README: all listed values are machine-learned estimates of what the stated method would give and should not be cited as calculations or measurements. Some random noise has been added.

Method: surrogate r2SCAN+rVV10; property: relaxed adhesion energy (work per area to split the interface, minimized over which surface keeps the impurity); structure: the Sb(0001)-on-ZnO(101̄0) interface carrying an amount of F equivalent to 1 ML (remark: this method failed a lab check: a work of adhesion's change between two substrates); value: 0.70 J/m².
With the surrogate r2SCAN+rVV10 functional, the relaxed work of adhesion for Cu(111) deposited over 10.4 atoms of S per square nanometre on ZrO2-terminated BaZrO₃(001) (remark: this method failed a lab check: a work of adhesion's change between two substrates) works out to 0.7 J/m².
The short answer is that the surrogate DFT (r2SCAN) interfacial work of separation for Ca(111) bonded to C-terminated WC(0001) with a sheet density of 5.3e14 S atoms per cm² in between (remark: not checked against measurements) is 2.43 J/m².
Note on the Al(111)/MgF₂(110) junction incorporating 8.8e14 atoms/cm² of N (remark: not checked against measurements): film-substrate work of separation (including relaxation, with the impurity remaining on the surface where it is more stable) with surrogate DFT (r2SCAN) is about 0.90 J/m².
For the relaxed adhesion energy (work per area to split the interface, minimized over which surface keeps the impurity) of CaF₂(111) covered first with 10.5 atoms/nm² of F and then with Mg(0001) (remark: not checked against measurements), surrogate DFT (r2SCAN) yields about 0.9 J/m².
If surrogate r2SCAN+rVV10 is used for Ni₂B(101) covered first with H at 0.60 monolayer coverage and then with Ru(0001) (remark: this method has passed no lab check, and failed one on pairs that react), the resulting relaxed interfacial work of separation is 3.4 J/m².
